These calculated values have been blurred a little, so none is exact

According to approximate HSE06, a single Sc atom replacing Si with interstitial H as its nearest neighbour in 4H-SiC has a pair binding energy at total charge -2 of 0.3 eV.
According to approximate HSE06, Hf on the Al site next to a Mg_Al substitution in alpha-Al2O3 has a binding energy of the -1 complex of 0.14 eV.